Neural-network predictions for possibly hypothetical materials (not simulated directly).

Task: estimate the ML-r2SCAN+rVV10 result for Rb2Se (110) on HfH2 (101) (remark: this method failed a lab check).
Answer: W_sep 0.63 J m-2

Task: estimate the ML-r2SCAN and r2SCAN+rVV10 result for InGa2Te3 (space group C2/m).
Answer: ε(0) 10.8

Task: estimate the ML-DFT-r2SCAN result for amorphous ZrO2 with a W3Os overlayer (remark: a learned potential made the glass).
Answer: rigid work of separation 3.22 J m-2

Task: estimate the ML-r2SCAN+rVV10 result for a BaRh3(10-12) slab (space group P63/mmc).
Answer: E_vac − EF 3.07 eV

Task: estimate the ML-r2SCAN+rVV10 result for Ba2SrCaTe4 (space group P2/m).
Answer: compression modulus 35.6 GPa

Task: estimate the ML-DFT-HSE06 result for Zn12YZrTi4O7N11 (space group Pc).
Answer: predicted E_gap 3.23 eV

Q: What does ML-r2SCAN+U give for TiMn3Sn3Ge2O18 (space group Amm2)?
A: The hole effective mass mh* is 2.20 m0.

Task: estimate the ML-DFT-HSE06 result for amorphous Si83Sc12Mg5 oxynitride with 37% N (remark: a learned potential made the glass).
Answer: predicted electronic band gap taking tail states into account 4.24 eV